ML estimates for known or invented materials (not calculations).

Compound	Space group	Method	Reflectance at 550 nm [%]
MoNbAuZn	No. 59	ML-r2SCAN meta-GGA	58
Sr2Sn3	No. 4	ML-r2SCAN meta-GGA	52
Ce3TiBi5	No. 193	ML-r2SCAN+rVV10	52
Mg2Rh2Bi	No. 15	ML-r2SCAN meta-GGA	53
Mg6PtCu2	No. 189	ML-r2SCAN meta-GGA	78
SrPdAuSi2	I-4m2	ML-r2SCAN meta-GGA	47
La3NiIr2	No. 63	ML-r2SCAN meta-GGA	55
La5ZnTe4	I4/mmm	ML-r2SCAN+rVV10	23